Surrogate-model predictions for known or invented materials (not simulated directly)

[ML-r2SCAN+U] Sr4NiSb3O12 (Im-3m): net magnetization = 0.01 μB per atom
[ML-r2SCANh] Ba3O9PbWZn (P3m1): net magnetization = 0.00 μB per atom